Estimates for ideal, clean interfaces

formula & theory & remark & ideal work of separation [J/m2] \\
\hline
RbI(100) covered by TiSe(10$\bar{1}$0) & ML-r²SCAN+rVV10 & this method failed a lab check: work of separation & 0.17 \\
Im-3m Ta(100) on Pm-3m NbRh3(111) & ML-r²SCAN+rVV10 & - & 4.86 \\